These calculated values have been blurred a little, so none is exact

{"compound": "diamond cubic silicon", "space_group": "Fd-3m, #227", "system": "B(Si)–N(Si)", "method": "approximate HSE06", "pair binding energy (B(Si)¹⁻ + N(Si)¹⁺ ⇌ (B(Si)–N(Si))⁰, > 0 is attractive) [eV]": 0.75}
{"compound": "α-Al2O3", "space_group": "R-3c", "system": "F on O's site next to Ga on Al's site", "method": "approximate HSE06", "remark": "some electrons of Ga_Al(-2) may be the host's own", "pair binding energy (F(O)¹⁺ + Ga(Al)²⁻ ⇌ (F(O)–Ga(Al))¹⁻, > 0 is attractive) [eV]": 1.95}
{"compound": "monoclinic HfO2", "space_group": "P21/c", "system": "S on O's site next to a vacancy of Hf", "method": "approximate HSE06", "remark": "S_O–v_Hf(0) can rearrange into a lower defect; S_O–v_Hf can rearrange into a lower defect; the host may rearrange around v_Hf(0)", "pair binding energy (S(O)⁰ + V(Hf)⁰ ⇌ (S(O)–V(Hf))⁰, > 0 is attractive) [eV]": 7.1}
{"compound": "2H-aluminum nitride", "system": "Ca(Al)–Ge(Al)", "method": "approximate HSE06", "pair binding energy (Ca(Al)⁰ + Ge(Al)¹⁺ ⇌ (Ca(Al)–Ge(Al))¹⁺, > 0 is attractive) [eV]": -0.07}
{"compound": "cubic gallium antimonide", "system": "Te(Sb)–V(Ga)", "method": "approximate HSE06", "pair binding energy (Te(Sb)¹⁺ + V(Ga)²⁻ ⇌ (Te(Sb)–V(Ga))¹⁻, > 0 is attractive) [eV]": 1.11}
{"compound": "zinc-blende GaP", "space_group": "F-43m", "system": "S on P's site next to S on P's site", "method": "approximate HSE06", "remark": "the host may rearrange around S_P–S_P(0)", "pair binding energy (neutral pair from neutral constituents, > 0 is attractive) [eV]": 0.56}
{"compound": "β-gallium oxide", "system": "In(Ga)–Zr(Ga)", "method": "approximate HSE06", "pair binding energy (neutral pair from neutral constituents, > 0 is attractive) [eV]": -0.02}
{"compound": "diamond-cubic germanium", "space_group": "Fd-3m, #227", "system": "Sb(Ge)–Sn(Ge)", "method": "approximate HSE06", "pair binding energy (Sb(Ge)¹⁺ + Sn(Ge)⁰ ⇌ (Sb(Ge)–Sn(Ge))¹⁺, > 0 is attractive) [eV]": 0.18}